{"formula": "Cs3Ti2SnN3O15", "sg": "P21/c", "xc": "ML-r2SCAN+rVV10", "predicted VBM–CBM gap [eV]": 3.25}